# Estimates from a network trained on simulations for materials that may not exist

ML-r2SCAN predicts that Al-doped Pd at 650 K has a free energy of segregation to grain boundaries of -0.17 eV.
ML-r2SCAN+rVV10 predicts that Ge0.51As0.2Te0.29 glass (remark: a learned potential made the glass) has a density of 5.34 g/cm³.
ML-HSE06 predicts that a (110)-oriented In2Te3 surface (Imm2) (from the bulk band edges) has an ionization energy of 5.56 eV.
ML-r2SCAN predicts that Ge0.18As0.05Se0.41S0.36 glass (remark: a learned potential made the glass) has a static dielectric constant of 6.76.
ML-r2SCAN predicts that CaCd (Pm-3m) has an energy of formation of -0.38 eV/atom.
ML-HSE06 gives Tl2LaSb4O12Br (Cc) a predicted band gap of 2.04 eV.
ML-r2SCAN predicts that Sr2Fe3C2O6F9 (P-1) has a mean electron mass of 37 m_e.
ML-r2SCAN, quasi-harmonic to first order predicts that HfTi3N (P-1) has a mean linear thermal expansion at 300 K by r2SCAN of 6.5 10⁻⁶/K.